Properties predicted by machine learning for possibly hypothetical materials (not first-principles results):

ML-r2SCAN predicts that the (001) surface of Ni7Pt4Te [P4/mmm, #123] has a surface energy γ of 0.17 J/m2.
ML-r2SCAN gives the (101) surface of BaAu4In2 [I4/mmm, #139] a surface energy γ of 0.61 J/m2.
ML-rev-vdW-DF2 gives the (001) surface of Au2SbSe [Cm, #8] a surface energy γ of 0.33 J/m2.
ML-r2SCAN gives the (102) surface of SrTa2N3 [Pnma, #62] a surface energy γ of 1.17 J/m2.
ML-r2SCAN gives the (510) surface of Lu6Al4Co3Pd6Au [Pc, #7] a surface energy γ of 1.52 J/m2.
ML-r2SCAN+rVV10 gives the (11-26) surface of MgIn2Ga2P4S [R3m, #160] a surface energy γ of 1.00 J/m2.
ML-r2SCAN gives the (10-11) surface of ScMnGe [P-62m, #189] a surface energy γ of 1.61 J/m2.
ML-PBEsol gives the (0001) surface of ZrIn8Mo7N16 [P63/mmc] a surface energy γ of 0.38 J/m2.
ML-r2SCAN gives the (103) surface of Ti2PdSb [P4/mmm, #123] a surface energy γ of 1.27 J/m2.
ML-r2SCAN predicts that the (001) surface of Nb2W3Mo2 [I4/mmm, #139] has a surface energy γ of 3.43 J/m2.
ML-r2SCAN gives the (131) surface of ScRh3Si2 [Cmmm, #65] a surface energy γ of 1.75 J/m2.
ML-PBEsol predicts that the (010) surface of Hf8Si [C2/m, #12] has a surface energy γ of 1.96 J/m2.
ML-r2SCAN+rVV10 predicts that the (102) surface of EuZnIn8Ag [I4/mmm, #139] has a surface energy γ of 0.71 J/m2.
ML-r2SCAN gives the (110) surface of TaFe2Y [P4/mmm, #123] a surface energy γ of 1.65 J/m2.
ML-r2SCAN gives the (10-11) surface of V3Mo2B12 [P6/mmm, #191] a surface energy γ of 2.24 J/m2.
ML-r2SCAN gives the (010) surface of Zr6Mn3Co3Ge10 [Imm2, #44] a surface energy γ of 1.54 J/m2.
ML-r2SCAN gives the (11-20) surface of TcBr3 [R-3m, #166] a surface energy γ of 0.06 J/m2.
ML-r2SCAN predicts that the (11-23) surface of Cd4OS3 [R3m, #160] has a surface energy γ of 0.56 J/m2.
ML-r2SCAN predicts that the (010) surface of Sr3La2Y9Si9Au3 [Fmmm] has a surface energy γ of 0.90 J/m2.
ML-r2SCAN+rVV10 predicts that the (0001) surface of NaRuO3 [R-3, #148] has a surface energy γ of 0.52 J/m2.
ML-r2SCAN+rVV10 predicts that the (113) surface of Cu7Mg [P4/mmm, #123] has a surface energy γ of 1.74 J/m2.
ML-r2SCAN+rVV10 predicts that the (10-1) surface of Ba5RhI5 [C2/m, #12] has a surface energy γ of 0.25 J/m2.
ML-r2SCAN predicts that the (10-10) surface of V2Ni2Pd [P-3, #147] has a surface energy γ of 2.30 J/m2.
ML-r2SCAN gives the (100) surface of Mg4B6O12Se [I-43m, #217] a surface energy γ of 1.39 J/m2.